These calculated values have been blurred a little, so none is exact

Within approximate HSE06, the first-neighbour pair formed by the Ag-on-Zn substitution and a vacancy on the Zn sublattice in wurtzite ZnO (P63mc) is found to have a fixed-charge binding energy for Ag_Zn(0) + v_Zn(-1) → Ag_Zn–v_Zn(-1) of 0.38 eV.

A complex of a vacancy on the Ca site and the Ca vacancy in fluorite CaF2 was studied in approximate HSE06 (remark: the host may rearrange around v_Ca–v_Ca(0); the host may rearrange around v_Ca(0)), where its E_B (neutral) equals 1 eV.

Within approximate HSE06, a nearest-neighbor pair of an extra, interstitial H atom and a F_i interstitial in monoclinic ZrO2 (remark: F_i–H_i can rearrange into a lower defect; the host may rearrange around F_i(0); F_i can rearrange into a lower defect) is found to have a neutral-state association energy of 4.41 eV.

An empty Cu lattice site next to Zn occupying one Cu site in cuprite Cu2O was studied in approximate HSE06 (remark: the host may rearrange around v_Cu(0)), where its binding energy (positive if they attract) (between neutral defects) equals 2.79 eV.

The Al_Si-B_C complex in 4H-SiC was studied in approximate HSE06, where its pair binding energy at total charge -1 equals 0.39 eV.

A V_Ge vacancy paired with a Si vacancy in SiGe, ordered as zinc blende (the real alloy is random) was studied in approximate HSE06 (remark: v_Ge–v_Si can rearrange into a lower defect; v_Ge(-2) can rearrange into a lower defect), where its complex binding energy for total charge -3 equals 1.41 eV.

The first-neighbour pair formed by an interstitial C atom and a single Sn atom replacing Si in silicon was studied in approximate HSE06, where its binding energy (positive if they attract) (Fermi level at the valence band's top) equals 0.48 eV.

The N-on-P substitution as a nearest neighbour of a single Zn atom replacing In in zinc-blende InP was studied in approximate HSE06, where its binding energy (positive if they attract) (between neutral defects) equals -0.07 eV.